# Learned estimates of DFT results for known or invented materials (not calculations)

hexagonal ScPdGa [P-62m] by ML-PBEsol with spin–orbit coupling -> room-temperature resistivity 55 μΩ-cm
hexagonal LaNi$_{4}$C [P6/mmm] by ML-r²SCAN -> room-temperature resistivity 40.1 μΩ-cm